Formula & Space group & Case & Method & Remark & Result \\
\hline
ScMn2O5 & Pbam & at 300 K & ML-r2SCAN+U & - & cutoff frequency for 90% of the phonon heat transport 285 cm^-1 \\
Sc5PS4 & I4/m, tetragonal & - & ML-r²SCAN & - & elastic anisotropy index Aᵁ 0.80 \\
Y2Se3(0001) surface & R-3m, rhombohedral & - & ML-r2SCAN+rVV10 & - & mean tensile surface stress (τ_11 + τ_22)/2 0.06 N/m \\
La15GaCoBi3Rh8 & P4/mmm, tetragonal & - & ML-r²SCAN & - & r.m.s. Fermi speed 3.47 ×10⁵ m/s \\
amorphous hafnium zirconium niobium oxide (Hf0.35Zr0.33Nb0.32O2.16) & - & - & ML-r2SCAN with HSE06's shift & a learned potential made the glass; this method failed a lab check & n(633 nm) 2.174 \\
La12Zn2CdTe21 & Cm, monoclinic & - & ML-r2SCAN+rVV10 shifted to the HSE06 gap & - & α_direct at λ = 589 nm 3.6 per μm \\
AgBiSn2Se6 & C2/c, monoclinic & - & ML-r2SCAN+rVV10 shifted to the HSE06 gap & - & long-wavelength birefringence 0.216 \\
Fm-3m Rb2Te(110) on Fd-3m ZnGa2O4(110) & - & - & ML-r2SCAN+rVV10 with HSE06 band edges & - & conduction-band offset (film minus the substrate) 0.47 eV \\